Surrogate-model predictions for materials that may not exist (not simulated directly).

With ML-r2SCAN with HSE06 band edges, we obtain for the Ni₂Ga₃/silicon (110) contact (remark: this method failed a lab check) an electron barrier of 0.5 eV.
Calculations on the rhodium monotelluride/zinc oxide (000-1) contact with ML-r2SCAN with HSE06 band edges (remark: this method failed a lab check) yield an electron barrier of 1.4 eV.
With ML-r2SCAN with HSE06 band edges, we obtain for the Nb₃Pb/4H-SiC (000-1) contact (remark: this method failed a lab check) an electron barrier of 1.7 eV.
With ML-r2SCAN with HSE06 band edges, we obtain for the ScPd/Ga₂AsSb (001) contact (remark: this method failed a lab check) an electron barrier of -0.1 eV.
With ML-r2SCAN with HSE06 band edges, we obtain for the nitinol/β-Ga₂O₃ (100) contact (remark: this method failed a lab check) an electron barrier of 0.1 eV.
Calculations on the Lu₅Si₃/silicon (100) contact, with segregated P with ML-r2SCAN with HSE06 band edges (remark: this method failed a lab check) yield an electron barrier of 0.2 eV.
With ML-r2SCAN with HSE06 band edges, we obtain for the VPd₃/beryllium telluride (001) contact (remark: this method failed a lab check) an electron barrier of 2.1 eV.
Calculations on the titanium aluminide/germanium (100) contact with ML-r2SCAN with HSE06 band edges (remark: this method failed a lab check) yield an electron barrier of 0.4 eV.
Calculations on the ScPd/F-terminated diamond (100) contact with ML-r2SCAN with HSE06 band edges (remark: this method failed a lab check) yield an electron barrier of 0.4 eV.
With ML-r2SCAN with HSE06 band edges, we obtain for the yttrium dihydride/aluminum nitride (10-10) contact (remark: this method failed a lab check) an electron barrier of 2.2 eV.
With ML-r2SCAN with HSE06 band edges, we obtain for WSi2 on 3C-SiC(001) (remark: this method failed a lab check) an electron barrier of 0.5 eV.
With ML-r2SCAN with HSE06 band edges, we obtain for the V₃Rh/6H-SiC (000-1) contact (remark: this method failed a lab check) an electron barrier of 1.2 eV.
Calculations on Sc3CoC4 on GaN(10-10) with ML-r2SCAN with HSE06 band edges (remark: this method failed a lab check) yield an electron barrier of 1.0 eV.
With ML-r2SCAN with HSE06 band edges, we obtain for Nb3Os on InGaAs2(001) (remark: this method failed a lab check) an electron barrier of -0.1 eV.
Calculations on the Hf₅Si₃/InAlAs₂ (001) contact with ML-r2SCAN with HSE06 band edges (remark: this method failed a lab check) yield an electron barrier of 0.6 eV.
Calculations on TiPdGe on SiGe(001) with ML-r2SCAN with HSE06 band edges (remark: this method failed a lab check) yield an electron barrier of 0.6 eV.